A fitted model's guesses for materials that may not exist

When RbTlBr4 [P21/c] is calculated with ML-HSE, the estimated band gap is 2.89 eV.

When YTe2 [Immm] is calculated with ML-r²SCAN, the phonon-limited resistivity at 300 K is 37.6 μΩ cm.

When non-crystalline Ge0.41Se0.32Te0.27 is calculated with ML-r²SCAN (remark: a learned potential made the glass), the static dielectric constant is 19.1.

We ran ML-r2SCAN+rVV10 on Cr (110) on top of delafossite-type PtCoO2 (01−12) (remark: this method failed a lab check) and found that its work of separation is 3.60 J/m².

We ran ML-r2SCAN+rVV10 on the (011) surface of Al2Ge5O13 [P2/m] and found that its ionization energy is 8.15 eV.

We ran ML-r2SCAN+rVV10 with HSE06 band edges on C2/m As2Te3(100) on P4mm BaTiO3(110) and found that its valence offset (film less substrate) is 2.04 eV.

We ran ML-r2SCAN+rVV10 on Zn (0001) on top of C (111) (diamond type) (remark: this method failed a lab check) and found that its work of separation is 0.62 J/m².

We ran ML-r2SCAN+rVV10 on amorphous La75Al20Ta5 oxide (remark: a learned potential made the glass) and found that its formation energy is -3.61 eV/atom.